Machine-learning estimates, not calculations

[ML-predicted r²SCAN+rVV10] CuAu (101) in contact with diamond-structured carbon (001) (remark: this method failed its lab check): work of separation = 2.36 J/m²
[ML-predicted r²SCAN+rVV10] Pm-3m MgAu(110) on I41md NbP(103): work of separation = 1.76 J/m²
[ML-predicted r²SCAN+rVV10] C15 LuIr2 (111)/rhombohedral KNdTe2 (0001) junction (remark: this method failed a lab check: work of separation): work of separation = 0.76 J/m²
[ML-predicted r²SCAN+rVV10] B2 TbMg (100)/orthorhombic copper antimony disulfide (001) junction (remark: this method failed a lab check: work of separation): work of separation = 3.73 J/m²
[ML-predicted r²SCAN+rVV10] tetragonal SrGa4 (101)/orthorhombic palladium disulfide (001) junction (remark: this method failed a lab check: work of separation): work of separation = 0.94 J/m²
[ML-predicted r²SCAN+rVV10] cubic SrTl (111)/tetragonal BaCu2O2 (100) junction (remark: this method failed a lab check: work of separation): work of separation = 1.2 J/m²
[ML-predicted r²SCAN+rVV10] scandium (0001) in contact with BaO-terminated barium zirconate (001) (remark: this method failed a lab check: a work of adhesion's change between two substrates): work of separation = 1.37 J/m²
[ML-predicted r²SCAN+rVV10] cubic LuMg (100)/tetragonal Zr2Ni (110) junction: work of separation = 2.95 J/m²
[ML-predicted r²SCAN+rVV10] hexagonal ScAl3C3 (0001)/cubic calcium oxide (100) junction: work of separation = 1.47 J/m²
[ML-predicted r²SCAN+rVV10] orthorhombic indium(I) bromide (010)/trigonal germanium dioxide (10-11) junction: work of separation = 0.84 J/m²
[ML-predicted r²SCAN+rVV10] tetragonal dizirconium silicide (101)/hexagonal molybdenum diselenide (0001) junction (remark: this method failed a lab check: work of separation): work of separation = 0.97 J/m²
[ML-predicted r²SCAN+rVV10] δ-ZnCl2 (010)/cubic argon (110) junction: work of separation = 0.13 J/m²
[ML-predicted r²SCAN+rVV10] P21/c MoO2(10-1) on P63/m Ti3Se4(10-10): work of separation = 1.83 J/m²
[ML-predicted r²SCAN+rVV10] D03 triiron aluminide (100)/orthorhombic PtGeSe (010) junction (remark: this method failed a lab check: work of separation): work of separation = 2.37 J/m²
[ML-predicted r²SCAN+rVV10] Al3Sc (111) in contact with rutile-structured titanium dioxide (101) (remark: this method failed a lab check: a work of adhesion's change between two substrates): work of separation = 1.74 J/m²
[ML-predicted r²SCAN+rVV10] F-43m SiGe(110) on C2/m Sb2AsS2(20-1): work of separation = 0.82 J/m²
[ML-predicted r²SCAN+rVV10] P21/c Co2Al9(001) on Pm-3m HfIr3(100): work of separation = 7.49 J/m²
[ML-predicted r²SCAN+rVV10] monoclinic CuAl (10-1)/tetragonal CuAu (110) junction: work of separation = 2.93 J/m²
[ML-predicted r²SCAN+rVV10] I4/mcm Ta5Ge3(110) on R-3m KErTe2(10-11) (remark: this method failed a lab check: work of separation): work of separation = 1.34 J/m²
[ML-predicted r²SCAN+rVV10] ZrSi2-type hafnium digermanide (010)/cubic gallium phosphide (100) junction (remark: this method failed a lab check: work of separation): work of separation = 2.33 J/m²
[ML-predicted r²SCAN+rVV10] P-6m2 WC(11-20) on I41/amd LuPO4(110) (remark: this method failed a lab check: work of separation): work of separation = 1.85 J/m²
[ML-predicted r²SCAN+rVV10] Pm-3m ScAl3(111) on Pnma Ni2Si(001): work of separation = 3.24 J/m²
[ML-predicted r²SCAN+rVV10] hexagonal Ti2AlC (0001)/tetragonal praseodymium oxytelluride (103) junction (remark: this method failed a lab check: work of separation): work of separation = 2.15 J/m²
[ML-predicted r²SCAN+rVV10] hexagonal thulium (10-10)/hexagonal manganese telluride (10-10) junction (remark: this method failed a lab check: work of separation): work of separation = 1.87 J/m²
[ML-predicted r²SCAN+rVV10] orthorhombic indium monosulfide (101)/chalcopyrite magnesium germanium phosphide (100) junction: work of separation = 0.92 J/m²
[ML-predicted r²SCAN+rVV10] orthorhombic scandium digermanide (021)/orthorhombic Nb3B4 (001) junction: work of separation = 3.71 J/m²
[ML-predicted r²SCAN+rVV10] hexagonal lithium peroxide (0001)/trigonal strontium metaantimonate (11-20) junction: work of separation = 1.03 J/m²
[ML-predicted r²SCAN+rVV10] beryllium (0001) in contact with niobium nitride (110) (remark: this method has passed no lab check, and failed one on pairs that react): work of separation = 3 J/m²
[ML-predicted r²SCAN+rVV10] tetragonal SrGa4 (101)/marcasite-type copper diselenide (010) junction: work of separation = 1.66 J/m²
[ML-predicted r²SCAN+rVV10] α-Pt2Si (100)/tetragonal magnesium hydride (100) junction (remark: this method failed a lab check: work of separation): work of separation = 1.75 J/m²
[ML-predicted r²SCAN+rVV10] I4/mmm TaNi2(112) on I-43d Bi4Si3O12(100) (remark: this method failed a lab check: work of separation): work of separation = 2.59 J/m²
[ML-predicted r²SCAN+rVV10] tetragonal germanium dioxide (110)/cubic cesium fluoride (100) junction: work of separation = 0.48 J/m²